ML estimates for possibly hypothetical materials:

compound; symmetry; theory; C66 [GPa]
tetragonal HfTi₆Nb₄Mo₄; I4mm; ML-DFT-r2SCAN; 30.3
monoclinic Ca₄Al₅In₃Pd₆Pt; Cm; ML-DFT-r2SCAN; 32.0
Sr6P5Se; C2/m; ML-r2SCAN+rVV10; 29.2
tetragonal Co₄PtAl₅; P4/mmm; ML-DFT-r2SCAN; 139.5
Ta5O4(BO3)2; P21212; ML-r2SCAN+U; 90.8
orthorhombic Ra(HF₂)₂; Fddd; ML-DFT-r2SCAN; 14.6
monoclinic Li₃O₂F₄; P2₁/c; ML-r2SCAN+U; 22.5
Ag4Ba3As4; Immm; ML-DFT-r2SCAN; 31.0
Mg3Ga6Rh4Au; C2/m; ML-DFT-r2SCAN; 50.9
tetragonal HfTiNi₂; P4/mmm; ML-DFT-r2SCAN; 47.8
Hf2TaCu; P4/mmm; ML-DFT-r2SCAN; 54.5
triclinic Au₆O₇F₅; P1; ML-r2SCAN+U; 21.5
orthorhombic Ca₂Pb₂CuFeO₆; Pmc2₁; ML-r2SCAN+U; 44.5
Mg3Ni4Ga; I4/mmm; ML-DFT-r2SCAN; 37.6
orthorhombic BaSrY; Imm2; ML-DFT-r2SCAN; 10.3
SrNi12Bi6Te2; P4mm; ML-DFT-r2SCAN; 30.5